Estimated by a model fitted to DFT

estimated HSE06 gives the first-neighbour pair formed by Fe occupying one Si site and interstitial N in β-Si3N4 (remark: shallow levels aren't counted) a -3/-5 charge-state transition energy above the VBM of 4.84 eV. ML-predicted HSE06 gives the 1NN complex of an interstitial Mn atom with the Fe interstitial in cubic diamond (C) (remark: shallow levels aren't counted) a transition level above valence band (0/-1) of 4.62 eV. surrogate HSE06 predicts that one Sc atom in place of a host Zn atom and Mn occupying one In site side by side in InGaZnO4 (P2/m) (an ordered alloy) (remark: shallow levels aren't counted) has a +2/+1 charge-state transition energy above the VBM of 0.57 eV. estimated HSE06 predicts that Si on Hf's site next to interstitial Ni in monoclinic HfO2 (remark: shallow levels aren't counted) has a location of ε(+3/+2) above the valence band edge of 1.23 eV. ML-estimated HSE06 gives Pt substituting for C and the V_C defect on neighbouring sites in 3C-SiC (F-43m) (remark: shallow levels aren't counted) a transition level above valence band (0/-1) of 2.02 eV. estimated HSE06 predicts that the C_Mg-Na_Mg complex in rock-salt MgO (remark: shallow levels aren't counted) has a ε(-2/-3) referenced to the valence band edge of 6.05 eV. ML-estimated HSE06 gives one N atom in an interstitial position and the Fe-on-W substitution on neighbouring sites in 2H-WSe2 (P63/mmc) (remark: shallow levels aren't counted) a E(+1/0) − E_VBM of 0.38 eV. estimated HSE06 predicts that a complex of an As_Si substitution and a sodium atom at an interstitial site in α-quartz SiO2 (remark: shallow levels aren't counted) has a thermodynamic charge transition level (+2/+1) from the valence band of 2.86 eV. surrogate HSE06 gives Mg substituting for Ge adjacent to Fe occupying one Ge site in quartz-type GeO2 (remark: shallow levels aren't counted) a transition level above valence band (+1/0) of 1.13 eV. ML-estimated HSE06 predicts that the nearest-neighbour pair of one Al atom in place of a host Si atom and the Zn_Si substitutional defect in diamond cubic Si (Fd-3m) (remark: shallow levels aren't counted) has a 0/-1 level, VBM-referenced of 0.28 eV. ML-HSE06 gives a pair made of molybdenum substituting for zirconium and vanadium in an interstitial position in monoclinic ZrO2 (remark: shallow levels aren't counted) a trap level Et − Ev (2+/+) of 3.05 eV. ML-estimated HSE06 predicts that gallium in place of one molybdenum atom paired with phosphorus substituting for molybdenum in 2H-MoS2 (P63/mmc) (remark: shallow levels aren't counted) has a -1/-2 level relative to the VBM of 0.55 eV.